compound, space group, theory, remark, result
a-Mn56N44 (at.%), -, ML-DFT-r2SCAN, a learned potential made the glass; the modulus is about 15% above a fully relaxed glass's, elastic modulus 116 GPa
InGaAs2/amorphous Ti0.6Hf0.4O2 interface, -, ML-r²SCAN with hybrid band edges, a learned potential made the glass; this method failed a lab check, conduction-edge offset (Ti0.6Hf0.4O2 relative to InGaAs2) 1.77 eV
bismuth titanium oxide Bi4Ti3O12, I4/mmm, ML-GW (G₀W₀@r²SCAN), -, estimated bandgap energy 3.00 eV
"AlGaSb (Al fraction 0.875)–InAlSb (In fraction 0.0625) heterointerface, strained to InAs (001)", -, ML-HSE06+SOC, this method failed a lab check, barrier height for holes going from Al0.875Ga0.125Sb to In0.0625Al0.9375Sb 0.00 eV
Cmcm NbB(111) on I-42d AgGaTe2(110), -, ML-r²SCAN+rVV10 with HSE06 band edges, this method failed a lab check, n-type SBH 0.32 eV
NaCl(001)–W(110) interface, -, ML-r²SCAN+rVV10, this method failed a lab check, work of separation 0.42 J m-2
Fe-Pd-W compound FePdW, Cmce, ML-DFT-r2SCAN, -, K0 215 GPa
Pu-Tl compound PuTl7, P63/mcm, ML-DFT-r2SCAN, -, shear modulus G 7.9 GPa